Pm-3m TmIn3(111) on P63mc GaN(0001)B, fit 3 | ML-r2SCAN+rVV10 (remark: this method failed a lab check) | work of separation (WoS): 2.58 J m⁻²
film of amorphous GaNbO₄ on GaN | ML-r2SCAN with hybrid band edges (remark: a learned potential made the glass; this method failed a lab check) | conduction band offset (GaNbO₄ minus GaN): 1.18 eV
In4SiSe8 [P-4], (113) surface | ML-r2SCAN+rVV10 | surface formation energy: 0.56 J m⁻²
hexagonal GeZr₂ [#194], neutral Ge monovacancy (V_Ge), under germanium-rich conditions | ML-r2SCAN meta-GGA | formation energy E_f: 3.63 eV
Mg3NiRh2 [Cmmm] | ML-r2SCAN meta-GGA | unscreened plasma frequency: 5.56 eV
amorphous Fe71Ta17B5Si7 | ML-r2SCAN meta-GGA (remark: a learned potential made the glass) | density ρ: 9.66 g/cc
monoclinic LaO₉Ta₃ [#12], H at an interstitial site (Hᵢ) | ML-r2SCAN with HSE06 band edges (remark: further charges may be stable) | (+1/0) charge transition level above the VBM: 3.74 eV
LiY(CO3)2 [C2/m], at 300 K | ML-r2SCAN meta-GGA | k_L (no isotope scattering): 3.19 W m-1 K-1